Surrogate-model predictions for real and hypothetical materials:

With ML-r2SCAN+rVV10 with HSE06 band edges, we obtain for Im-3m Ta(110) on I4/mcm TlInSe2(110) (remark: this method failed a lab check) a barrier height Φ$_{Bn}$ of -0.10 eV. With ML-r2SCAN+rVV10 with HSE06 band edges, we obtain for a hexagonal C(0001)/trigonal La$_{2}$O$_{3}$(0001) stack, coincidence cell 3 (remark: this method failed a lab check) a barrier height Φ$_{Bn}$ of 3.62 eV. With ML-r2SCAN+rVV10 with HSE06 band edges, we obtain for a TiW(111) [bcc (111)]/SiB$_{3}$(010) stack (remark: this method failed a lab check) a barrier height Φ$_{Bn}$ of 0.67 eV. Calculations on Pm-3m Ba3SnO(100) on P2/c InNbO4(010) with ML-r2SCAN+rVV10 with HSE06 band edges (remark: this method failed a lab check) yield a barrier height Φ$_{Bn}$ of 0.90 eV. With ML-r2SCAN+rVV10 with HSE06 band edges, we obtain for Fm-3m Al(111) on I4/m Ba2CaWO6(001) (remark: this method failed a lab check) a barrier height Φ$_{Bn}$ of 0.43 eV. With ML-r2SCAN+rVV10 with HSE06 band edges, we obtain for a TiTe$_{2}$(0001)/tetragonal BaTiO$_{3}$(100) stack (remark: this method failed a lab check) a barrier height Φ$_{Bn}$ of 1.48 eV. With ML-r2SCAN+rVV10 with HSE06 band edges, we obtain for P63/mmc AuSn(10-11) on Fm-3m KBr(100) (remark: this method failed a lab check) a barrier height Φ$_{Bn}$ of 2.58 eV. With ML-r2SCAN+rVV10 with HSE06 band edges, we obtain for a TaNi$_{2}$(001)/BaTe(100) stack (remark: this method failed a lab check) a barrier height Φ$_{Bn}$ of 0.37 eV.